These calculated values have been blurred a little, so none is exact

Task: estimate the approximate HSE result for scandium on the hafnium site complexed with barium on the hafnium site (Sc_Hf–Ba_Hf) in monoclinic hafnium oxide (remark: the host may rearrange around Ba_Hf–Sc_Hf(-1)).
Answer: trap level Et − Ev (−/3−) 2.3 eV